Surrogate-model predictions

estimated r2SCAN+rVV10 predicts that Fm-3m NbC(100) on Pnnm CuSe2(101) has a work of separation of 1.08 J/m².